Estimates for ideal, clean interfaces

estimated r2SCAN+rVV10 run on MoSi2-type TaNi2 (110)/rhombohedral CaPdF6 (01-12) stack (remark: this method failed a lab check: work of separation) finished: W_sep = 3.65 J/m²
estimated r2SCAN+rVV10 run on cubic CaSe (100)/cubic SnF3 (100) stack finished: W_sep = 0.62 J/m²
estimated r2SCAN+rVV10 run on cubic TiW (111) [bcc (111)]/cubic PrB6 (111) stack finished: W_sep = 3.32 J/m²
estimated r2SCAN+rVV10 run on M'-GdTaO4 (001)/rhombohedral LaAlO3 (10-14) stack finished: W_sep = 1.7 J/m²